Calculated results with some random noise added

approximate HSE06 predicts that diffusing Al interstitials with charge +3 in ZrO2 [P21/c] (monoclinic) has an activation energy for migration (within the (1 0 0) plane) of 2.59 eV.
approximate r2SCAN predicts that interstitial Ni [0] in Si2N2O (orthorhombic) has a migration barrier (along [0 0 1]) of 0.66 eV.
approximate HSE06 predicts that interstitial Fe in charge state 0 in SiC (3C, unpaired electrons: 2) has a hopping barrier for long-range diffusion (in all three dimensions) of 2.91 eV.
approximate r2SCAN predicts that Br(i)^+1 in BAs [F-43m] (zinc-blende) has a kinetic barrier to long-range diffusion (in all three dimensions) of 0.97 eV.
approximate r2SCAN gives S substituting O and migrating via a O vacancy, q = +2 in LiTaO3 [R3c] (rhombohedral) (remark: The lowest form's or the saddle's largest moves, in the smaller cell and then in HSE06, add up to over 0.8 Å, so HSE06's value is less sure) a long-range migration barrier (within the (0 0 1) plane) of 1.2 eV.